At the ML-r2SCAN level, trigonal Y3FeGe9Pd6Au4 (space group No. 156) shows an interband contribution to ε_2 at 0.5 eV of 82. According to ML-r2SCAN, orthorhombic Zn2Ni2La3 (space group No. 71) has an interband contribution to ε_2 at 0.5 eV of 88. According to ML-r2SCAN, Hf2MgTi3Pt18 (space group Amm2) has an interband contribution to ε_2 at 0.5 eV of 30.2. At the ML-r2SCAN+rVV10 level, Ba2CaSe2 (space group P4/mbm) shows an interband contribution to ε_2 at 0.5 eV of 13.8.